# Learned estimates of DFT results for known or invented materials (not simulated directly)

* ML lead iodide/hafnium nitride (100): ML-r²SCAN+rVV10 rigid work of separation 1.7 J/m^2
* GaAs/Al0.4375Ga0.5625As0.8125Sb0.1875 on Al0.9375Ga0.0625As(110): ML-HSE06 with spin–orbit coupling (remark: this method failed a lab check) barrier height for electrons going from the first layer to the second layer 0.3 eV
* rubidium hexachlorostannate (111) (Fm-3m)/barium hexafluorosilicate (11-20) (R-3m) stack: ML-r²SCAN+rVV10 with HSE06 band edges barrier height for holes going from the film to the substrate 2.3 eV
* Lu2CoNi2PbO9 (P-1, No. 2), neutral vacancy on the O sublattice, O-rich: ML-r²SCAN+U E_f 1.9 eV
* Y2Zn5Se6S2(100) (P2_1, No. 4): ML-r²SCAN E_surf 0.4 J/m^2
* AgScSe2 (I-42d, No. 122), Ag vacancy (V_Ag) diffusion, ion charge: 1, path: the easiest: ML-r²SCAN on a learned potential's paths migration energy barrier 0.3 eV
* magnesium (0001)/diplatinum silicide (100): ML-r²SCAN+rVV10 (remark: this method failed a lab check) interfacial cleavage energy 2.8 J/m^2
* Ca0.5Pb0.5Zr0.75Ti0.25O3/strontium stannate interface, (001) orientation, at the in-plane lattice constant of La0.5Y0.5Al0.25In0.75O3: an ML model of a dielectric-dependent hybrid with spin–orbit coupling (remark: this method failed a lab check) barrier height for holes going from the first layer to the second layer 1.8 eV
* non-crystalline Si0.96Mg0.04O1.524N0.29: ML-r²SCAN (remark: a learned potential made the glass) predicted Eg (with band tails) 4.0 eV
* stannite-type CZTS, neutral vacancy on the Cu sublattice, Cu-rich: ML-r²SCAN E_f 0.6 eV
* Y2BeTaVO9 (C2/c, No. 15): ML-HSE06 predicted band gap Eg 4.4 eV
* non-crystalline Ta12Si16N10H62 (2.273 g/cc): ML-r²SCAN+rVV10 (remark: a learned potential made the glass) elastic modulus 129 GPa